Surrogate-model predictions

At the surrogate r2SCAN+rVV10 level, germanium(100) (Fd-3m) on NdSF(001) (P4/nmm) shows a work of separation W_sep of 0.97 J/m2.
At the surrogate r2SCAN+rVV10 level, potassium triselenide (110) (Cmc2₁) on RbTmS₂(10-14) (R-3m) shows a work of separation W_sep of 0.35 J/m2.
According to surrogate r2SCAN+rVV10, Ca₂PI(10-14) (R-3m) on OsAs₂(101) (Pnnm) has a work of separation W_sep of 1.11 J/m2.
At the surrogate r2SCAN+rVV10 level, Ti₃AlN(110) (Pm-3m) on strontium metavanadate (001) (Pnma) (remark: this method failed a lab check: work of separation) shows a work of separation W_sep of 3.08 J/m2.